Machine-learning estimates, not calculations

Compound; Theory; Remark; Result
R3̄m NaYS₂(101̄4)/Cmc2₁ Rb₂Se₃(010); ML-r2SCAN+rVV10; -; ideal work of separation (W_sep) 0.6 J/m^2
Zr(0001) on C-ended WC(0001) (tungsten carbide structure); ML-r2SCAN+rVV10; this method has passed no lab check, and failed one on pairs that react; separation work 7.7 J/m^2
Pbam Ru5Si3(110) on P63/mcm Hf5Ge3(10-10); ML-r2SCAN+rVV10; -; ideal work of separation (W_sep) 4.7 J/m^2
Fm3̄m LaTe(100)/P6₃/mmc Ti(101̄1); ML-r2SCAN+rVV10; -; ideal work of separation (W_sep) 1.8 J/m^2
Pm3̄m HfIr₃(100)/I4̄3d Y₂C₃(100); ML-r2SCAN+rVV10; -; ideal work of separation (W_sep) 3.8 J/m^2
Pm3̄m CoGa(110)/Cmcm ZrSi₂(021); ML-r2SCAN+rVV10; -; ideal work of separation (W_sep) 3 J/m^2
TiSi(110) (FeB type)–Ca(001) interface; ML-r2SCAN+rVV10; this method has passed no lab check, and failed one on pairs that react; separation work 1.8 J/m^2
Pt(111) on RhSi(001) (FeSi structure); ML-r2SCAN+rVV10; this method has passed no lab check, and failed one on pairs that react; separation work 3.5 J/m^2
P6₃/mmc Hf₃Al₃C₅(0001)/R3̄m B₁₃C₂(011̄2); ML-r2SCAN+rVV10; -; ideal work of separation (W_sep) 3.4 J/m^2
P4/nmm SnO(001) on Cmcm NaAlF4(010); ML-r2SCAN+rVV10; -; ideal work of separation (W_sep) 0.2 J/m^2
Pm3̄m MgPd(100)/F4̄3m CdTe(110); ML-r2SCAN+rVV10; this method failed a lab check: work of separation; ideal work of separation (W_sep) 1.5 J/m^2
I4/mcm Nb₅Si₃(110)/P6̄m2 TaN(112̄0); ML-r2SCAN+rVV10; -; ideal work of separation (W_sep) 3.7 J/m^2
Fm-3m Ni(100) on I4/mmm NbGa3(001); ML-r2SCAN+rVV10; -; ideal work of separation (W_sep) 4.2 J/m^2
GeO₂(110) (rutile structure)–Al(111) interface; ML-r2SCAN+rVV10; this method failed a lab check: a work of adhesion's change between two substrates; separation work 1.5 J/m^2
P3₁21 BeF₂(101̄0)/Fm3̄m SrCl₂(110); ML-r2SCAN+rVV10; -; ideal work of separation (W_sep) 0.7 J/m^2
P-62m TaN(10-11) on Fd-3m HfMo2(100); ML-r2SCAN+rVV10; -; ideal work of separation (W_sep) 4.4 J/m^2
Fm3̄m KBr(100)/Pnma Ca₂Si(100); ML-r2SCAN+rVV10; -; ideal work of separation (W_sep) 0.6 J/m^2
I4/mcm CuAl₂(211)/P6₃/mmc WSe₂(0001); ML-r2SCAN+rVV10; this method failed a lab check: work of separation; ideal work of separation (W_sep) 0.5 J/m^2
Pnnm PtGe₂(010)/Fm3̄m Co₂MnGe(100); ML-r2SCAN+rVV10; -; ideal work of separation (W_sep) 3.4 J/m^2
P2₁/c MoO₂(010)/P3̄m1 Ta₂C(011̄1); ML-r2SCAN+rVV10; -; ideal work of separation (W_sep) 2.6 J/m^2
Pnma Ni2Ge(001) on P4/mbm KAlF4(001); ML-r2SCAN+rVV10; this method failed a lab check: work of separation; ideal work of separation (W_sep) 0.2 J/m^2
P3̄m1 Ag₂F(011̄1)/R3̄ MgTiO₃(101̄4); ML-r2SCAN+rVV10; this method failed a lab check: work of separation; ideal work of separation (W_sep) 1.1 J/m^2
ZnTiO₃(101̄4) (ilmenite type)–Na(110) interface; ML-r2SCAN+rVV10; this method failed a lab check: a work of adhesion's change between two substrates; separation work 1.1 J/m^2
Im3̄m Fe(100)/R3̄m NaHoS₂(101̄4); ML-r2SCAN+rVV10; this method failed a lab check: work of separation; ideal work of separation (W_sep) 1.5 J/m^2
Pm3̄m SrMg(111)/Pm3̄m RuAl(110); ML-r2SCAN+rVV10; -; ideal work of separation (W_sep) 2.4 J/m^2
I4̄ Cu₂ZnGeTe₄(001)/Fm3̄m BaO(100); ML-r2SCAN+rVV10; -; ideal work of separation (W_sep) 1 J/m^2
Fm3̄m VH₂(111)/Fm3̄m Pt(110); ML-r2SCAN+rVV10; -; ideal work of separation (W_sep) 3.4 J/m^2
Pnma LaGaO3(100) on Pm-3m KMgH3(110); ML-r2SCAN+rVV10; -; ideal work of separation (W_sep) 2.1 J/m^2
Cmcm VB(010)/Cmcm Nb₂B₃(010); ML-r2SCAN+rVV10; -; ideal work of separation (W_sep) 5.9 J/m^2
P6₃/mmc Os(101̄0)/I4/mmm TaNi₂(001); ML-r2SCAN+rVV10; -; ideal work of separation (W_sep) 5.4 J/m^2
Pm3̄m MgAg(111)/Pm3̄m ScRh₃(111); ML-r2SCAN+rVV10; -; ideal work of separation (W_sep) 2.7 J/m^2
Sc(0001) on ZrO2(101) (tetragonal zirconia structure); ML-r2SCAN+rVV10; this method failed a lab check: a work of adhesion's change between two substrates; separation work 2.3 J/m^2